compound  symmetry  method  modulus of rigidity (G) [GPa]
BaMg2CrN4  Pmn21  ML-r²SCAN  45.1
trigonal HfMoTeSe3  P-3m1  ML-r²SCAN  20.1